Surrogate-model predictions

When a ZrVSi/Si(111) Schottky junction is calculated with ML-r2SCAN with HSE06 band edges (remark: this method failed a lab check), the ΦBp is 0.7 eV.
When Sc3MgCo8 (P3m1) is calculated with ML-r2SCAN meta-GGA, the reflectance at the dip is 53 %.
When YZn13Ga3Sn2Au9 (P1) is calculated with ML-r2SCAN meta-GGA, the ħω of the lowest plasmon is 12 eV.
When the InGaAs (In content 87.5%)–InAlP (In content 68.75%) heterointerface, pseudomorphic on GaAs(001) is calculated with ML-HSE06 with spin–orbit coupling, the estimated band gap Eg of In0.875Ga0.125As is 0.39 eV.
When Zr4Co2Ga5 (P2/m) is calculated with ML-r2SCAN meta-GGA, the minimum principal-axis bare plasma energy ħω_p,min is 2.2 eV.
When RbGaAl2Br8 (R-3) is calculated with ML-r2SCAN with spin–orbit coupling, the electronic band gap at the r2SCAN+SOC level is 4.1 eV.
When Ho6Hf5Te (Cmcm) is calculated with ML-r2SCAN meta-GGA, the V/N is 26 Å³ per atom.
When MgCo2Se3 (P2/m) is calculated with ML-r2SCAN+rVV10, the magnitude of the spin polarization at the Fermi level is 0 %.